{"formula": "GaLa3MnTe7", "sg": "P6_3, hexagonal", "xc": "ML-r2SCAN and HSE06", "maximum k_t² [%]": 15.6}
{"formula": "Ag2BaS2Se2Si", "sg": "C2, monoclinic", "xc": "ML-r2SCAN+rVV10 and r2SCAN", "maximum k_t² [%]": 0.6}
{"formula": "HfIrSb", "sg": "F-43m, cubic", "xc": "ML-r2SCAN+rVV10 and r2SCAN", "maximum k_t² [%]": 0.2}
{"formula": "NiOSZn", "sg": "P6_3mc, hexagonal", "xc": "ML-DFT-r2SCAN", "maximum k_t² [%]": 1.8}
{"formula": "Zn3Hg5AsSe4Br3", "sg": "P1", "xc": "ML-r2SCAN+rVV10 and r2SCAN", "maximum k_t² [%]": 1.4}
{"formula": "Gd3MnAlS7", "sg": "P63", "xc": "ML-r2SCAN and HSE06", "maximum k_t² [%]": 8.9}
{"formula": "Cs2CdSe4", "sg": "Cmc21", "xc": "ML-r2SCAN+rVV10 and r2SCAN", "maximum k_t² [%]": 0.8}
{"formula": "AlDy7Sb8", "sg": "F-43m, cubic", "xc": "ML-r2SCAN+rVV10 and r2SCAN", "maximum k_t² [%]": 0.8}
{"formula": "Cs2Ag2TiTe4", "sg": "C222", "xc": "ML-r2SCAN+rVV10 and r2SCAN", "maximum k_t² [%]": 0.1}
{"formula": "YTa7O19 (yttrium heptatantalate)", "sg": "P-6c2, hexagonal", "xc": "ML-DFT-r2SCAN", "maximum k_t² [%]": 0.0}
{"formula": "Mg3Cr2HfO9", "sg": "C2", "xc": "ML-r2SCAN+U and HSE06", "maximum k_t² [%]": 2.2}
{"formula": "CrF4Rb", "sg": "P-62m, hexagonal", "xc": "ML-r2SCAN+U and HSE06", "maximum k_t² [%]": 0.0}